# Learned estimates of DFT results for known or invented materials (not simulated directly)

CaHg3Ti4O12 in Im-3 / ML-DFT (r2SCAN) / hole effective mass: 2.0 m₀
Au in Fm-3m, dilute Zr solute / ML-DFT (r2SCAN) / solution energy relative to the elemental solute: -1.8 eV
CoMn3O8 in R-3m / ML-r²SCAN+U / predicted bandgap energy: 1.6 eV
Pd in P63/mmc, Pd migration by the interstitial mechanism, path: the easiest / ML-r²SCAN on a learned potential's paths / diffusion energy barrier: 0.3 eV
P-6m2 MoP(10-10) on P63/mcm Zr5Ge3(10-10) / ML-r²SCAN+rVV10 (remark: this method failed a lab check) / work of separation: 4.1 J m-2
a-HfO2 with a Zn3In overlayer / ML-DFT (r2SCAN) (remark: a learned potential made the glass; this method failed a lab check) / WF_eff: 3.9 eV
amorphous Si96Ta4 oxide / ML-DFT (r2SCAN) (remark: a learned potential made the glass) / ε(0): 4.0
GaSb(110) covered by TaSi2(10-10) / ML-r²SCAN+rVV10 with HSE06 band edges (remark: this method failed a lab check) / Schottky barrier Φn: 0.6 eV